Estimates, from a fitted model

# ML-estimated optical refractive index; ML-estimated fusion temperature [kelvins]; ML-estimated thermal conductivity [W/(m K)]; ML-estimated formation enthalpy [eV/at.]; ML-estimated polycrystalline bulk modulus [GPa]
CrTl3Y2S6 = 2.9, 1382, 0.82, -1.3, 49
Mn2K2Se3O12 = 1.7, 967, 1.75, -1.4, 38
Tm4Ge2S3O7 = 2.2, 1778, 2.30, -2.9, 120
Sn2Ge3Ru3O13 = 2.3, 1404, 4.43, -1.6, 120
InCl3 = 1.8, 681, 1.69, -1.4, 13
InV2KO7 (P2_1/c, #14) = 1.9, 1239, 2.12, -2.3, 46
Gd0.4Y0.6AlO3 = 1.9, 2149, 4.61, -3.7, 190
Rb2CaC2O6 = 1.6, 1180, 1.60, -2.2, 45